Values estimated by a neural network for possibly hypothetical materials:

Q: What does ML-r²SCAN with HSE06 band edges give for ScGa3 on a c-BN(001) substrate (remark: this method failed a lab check)?
A: The n-type barrier height is 3.11 eV.

Task: estimate the ML-r²SCAN with HSE06 band edges result for Ti2Pd on a germanium(100) substrate (remark: this method failed a lab check).
Answer: n-type barrier height 0.45 eV

Task: estimate the ML-r²SCAN+rVV10 with HSE06 band edges result for As vacancy in LiBAs (space group P-3m1) (in the growth that favours it most) (remark: further charges may be stable).
Answer: formation energy ΔE_f with the Fermi level at the center of the bandgap 3.22 eV

Task: estimate the ML-HSE06 result for In at the Cd position in tetragonal ordered CdS0.5Se0.5 (space group P-4m2) (remark: further charges may be stable).
Answer: transition level ε(0/-) measured from the VBM 2.11 eV